Surrogate-model predictions

formula & theory & remark & result \\
\hline
BAs(110)/trigonal GeO2(10-11) stack & surrogate r²SCAN+rVV10 & - & work per unit area to separate the interface into two free surfaces 1.45 J/m2 \\
I4/mcm Cr5B3(112) on P63/mmc Co(0001) & surrogate r²SCAN+rVV10 & - & work per unit area to separate the interface into two free surfaces 4.97 J/m2 \\
TiB2(0001)/W2B(211) stack & surrogate r²SCAN+rVV10 & - & work per unit area to separate the interface into two free surfaces 6 J/m2 \\
V(111)/Sn(110) stack & surrogate r²SCAN+rVV10 & - & work per unit area to separate the interface into two free surfaces 3.3 J/m2 \\
HfSi2(010)/Cd(10-10) stack & surrogate r²SCAN+rVV10 & - & work per unit area to separate the interface into two free surfaces 2.11 J/m2 \\
Ru(10-10)/TlInSe2(100) stack & surrogate r²SCAN+rVV10 & this method failed a lab check: work of separation & work per unit area to separate the interface into two free surfaces 1.86 J/m2 \\
C2/m CoGe(100) on P3121 GaPO4(10-10) & surrogate r²SCAN+rVV10 & this method failed a lab check: work of separation & work per unit area to separate the interface into two free surfaces 0.95 J/m2 \\
Imma BaAg2(011) on P63/mmc Ru2B3(10-10) & surrogate r²SCAN+rVV10 & - & work per unit area to separate the interface into two free surfaces 1.91 J/m2 \\
Na(110)/YF3(010) stack & surrogate r²SCAN+rVV10 & this method failed a lab check: work of separation & work per unit area to separate the interface into two free surfaces 0.42 J/m2 \\
NbPd3(001)/Nb3Te(110) stack & surrogate r²SCAN+rVV10 & - & work per unit area to separate the interface into two free surfaces 4.73 J/m2 \\
TaN(10-10) [P-6m2]/HfSi2(021) stack & surrogate r²SCAN+rVV10 & - & work per unit area to separate the interface into two free surfaces 1.85 J/m2 \\
Ti2O(01-11)/KN3(112) stack & surrogate r²SCAN+rVV10 & this method failed a lab check: work of separation & work per unit area to separate the interface into two free surfaces 0.78 J/m2 \\
Pm-3n W(110) on R-3 Mo3Te4(01-12) & surrogate r²SCAN+rVV10 & - & work per unit area to separate the interface into two free surfaces 2.38 J/m2 \\
K(110)/LaPO4(010) (monazite type) stack & surrogate r²SCAN+rVV10 & this method failed a lab check: a work of adhesion's change between two substrates & reversible work per unit area to separate the interface into two free surfaces 0.49 J/m2 \\
Fm-3m HgPo(100) on Fddd InOF(011) & surrogate r²SCAN+rVV10 & this method failed a lab check: work of separation & work per unit area to separate the interface into two free surfaces 0.46 J/m2 \\
Fm-3m AgBr(100) on I-42m Cu2CdSnS4(001) & surrogate r²SCAN+rVV10 & - & work per unit area to separate the interface into two free surfaces 0.5 J/m2 \\